# Properties predicted by machine learning for possibly hypothetical materials (not first-principles results)

With ML-RPBE, we obtain for B8 Cr3 Mn1 (010) (I222) an E_ads(O) from RPBE of -0.59 eV. Calculations on Au2 Bi2 Pd1 Sb2 (011̄3) (P3m1) with ML-r²SCAN yield an adsorption energy of OOH calculated with the r²SCAN functional of 3.71 eV. Calculations on the (110) surface of CuRh2Ge (Fm-3m) with ML-r²SCAN yield a C adsorption energy (r2SCAN) of 2.20 eV. With an ML model of the study of adsorption in HSE06 (starting from r2SCAN's structures), we obtain for B5 Co3 Ho1 La1 Mn1 (112̄2) (P6/mmm) a HSE06-calculated hydrogen adsorption energy ΔE_H of -1.01 eV. With ML-RPBE, we obtain for Au7 Zn1 (0001) (P6̄m2) an E_ads(H) from RPBE of 0.27 eV. Calculations on the (10-12) surface of BiFeO3 (P-3m1) with an ML model of the study of adsorption in HSE06+D4 (starting from r2SCAN+rVV10's structures) yield an adsorption energy E_ads of CO calculated using HSE06 with the D4 dispersion correction of -0.47 eV. With ML-RPBE, we obtain for Au7 Fe1 Li1 (011̄2) (R3) an E_ads(H) from RPBE of 0.06 eV. With ML-r²SCAN, we obtain for the (101) surface of Dy2Rh3Si5 (Ibam) a F adsorption energy (r2SCAN) of -1.80 eV. Calculations on Al4 Cd1 Sb4 Se1 (011̄8) (R3m) with an ML model of the study of adsorption in HSE06 (starting from r2SCAN+rVV10's structures) yield a HSE06-calculated oxygen adsorption energy ΔE_O of -0.19 eV. With ML-r²SCAN, we obtain for Cu5 K2 Ni5 Rh1 (101̄) (Pm) an O adsorption energy (r2SCAN) of -0.55 eV. With an ML model of the study of adsorption in HSE06 (starting from r2SCAN's structures), we obtain for the (131) surface of FeCu5 (Cmmm) a HSE06 adsorption energy of CO of -1.28 eV. Calculations on Ca2 In1 La1 N1 (103) (P4/mmm) with an ML model of the study of adsorption in HSE06+D4 (starting from r2SCAN's structures) yield an adsorption energy E_ads of CO calculated using HSE06 with the D4 dispersion correction of -1.87 eV. With ML-RPBE, we obtain for Ga1 O6 Y3 (110) (Cmc2₁) an E_ads(O) from RPBE of 2.30 eV. Calculations on Cr3 Ir4 Ni1 (114) (I4/mmm) with ML-RPBE yield an E_ads(N) from RPBE of -0.77 eV. With an ML model of the study of adsorption in HSE06+D4 (starting from r2SCAN's structures), we obtain for Cs2 Ge1 Mo3 O12 (101̄4) (R3̄m) an adsorption energy E_ads of OH calculated using HSE06 with the D4 dispersion correction of 1.56 eV. Calculations on a (100)-oriented surface of VN (vanadium(III) nitride) (Fm3̄m) with ML-r²SCAN yield a H adsorption energy (r2SCAN) of 0.16 eV. Calculations on Cu2 N1 Ni1 (001) (P4/mmm) with ML-RPBE yield an E_ads(H) from RPBE of -0.21 eV. Calculations on the (101) surface of C7H5BrN2S (P-1) with ML-RPBE yield an E_ads(S) from RPBE of 0.81 eV. Calculations on Ge1 Ta5 (101̄) (Pm) with ML-RPBE yield an OH adsorption energy using the revised PBE functional of Hammer, Hansen and Nørskov of -1.64 eV. Calculations on a (111̄)-oriented surface of HfGeO₄ (hafnium germanate) (P2/c) with an ML model of the study of adsorption in HSE06 (starting from r2SCAN's structures) yield a HSE06 adsorption energy of OH of 1.56 eV. With an ML model of the study of adsorption in HSE06+D4 (starting from r2SCAN's structures), we obtain for Ga1 H1 Li3 (211) (Pm3̄m) an energy change on hydrogen adsorption using the HSE06 hybrid functional with Grimme's D4 dispersion of -0.44 eV. Calculations on In4 K1 Ni3 (0001) (R3̄m) with an ML model of the study of adsorption in HSE06 (starting from r2SCAN's structures) yield a HSE06 adsorption energy of OH of -0.51 eV. Calculations on Al2 W1 (102) (Pnma) with ML-r²SCAN yield an O adsorption energy (r2SCAN) of -1.87 eV. With ML-RPBE, we obtain for the (110) surface of Pd3Ru4O12 (Im-3) an E_ads(Cl) from RPBE of -0.24 eV.